Rough figures, taken from calculations and perturbed at random.

In approximate r2SCAN, the ΔE_seg per defect associated with a Σ7(123) grain boundary in W with F in hole 1 is -4.15 eV.
With approximate r2SCAN (Ansatz, on a learned potential's structure, mesh ang: 32), the ΔE_seg per defect for the second structural variant of the Σ5(310) copper grain boundary with oxygen occupying interstice 2 is about -0.1 eV.
Next is the Σ19(331) GB of Ir decorated with O in interstice 1, where approximate r2SCAN puts the ΔE_seg per defect at about -1.6 eV.
This section concerns a Σ5(310) grain boundary in Mo with S for its roomy atom, whose ΔE_seg per defect in approximate r2SCAN is about -2.43 eV.
In this work, the ΔE_seg per defect for a (11-23) grain boundary in Ru with its roomy atom taken out and O for its tight atom at the approximate r2SCAN level is -1.36 eV.
The table lists the approximate r2SCAN (Ansatz, on a learned potential's structure, mesh ang: 32) ΔE_seg per defect for a Σ9(221) grain boundary in Cu with C in hole 1 and C in hole 3 and O for its roomy atom as -0.97 eV.
Estimated ΔE_seg per defect for the Σ13(134) Ir grain boundary co-doped with C in interstitial position 3, F on the open Ir site and N on the tight Ir site (approximate r2SCAN): about -0.8 eV.
Going by approximate r2SCAN (VASP, on a learned potential's structure, grain ang: 15, mesh ang: 32, relaxed ang: 10), the ΔE_seg per defect for Ir Σ11(113) GB + P_Ir at the loose site should be about -1.45 eV.
The ΔE_seg per defect that approximate r2SCAN (VASP, on a learned potential's structure, cutoff ev: 450, mesh ang: 32, semicore: True) assigns to a (10-12) grain boundary in Ru with O for its tight atom is about -1.51 eV.
We report the approximate r2SCAN (Ansatz, relaxing) ΔE_seg per defect for a Σ = 13 (510) molybdenum grain boundary with S inserted in cavity 1 and a second S in place of the tightly packed Mo atom as about -2.49 eV.
Going by approximate r2SCAN (Ansatz, on a learned potential's structure, mesh ang: 32), the ΔE_seg per defect for a (10-11) grain boundary in ruthenium with oxygen occupying interstitial position 3 should be -0.50 eV.
For reference, the approximate r2SCAN ΔE_seg per defect for the S-doped Cu Σ19(331) grain boundary (large-volume substitutional site) is -0.15 eV.
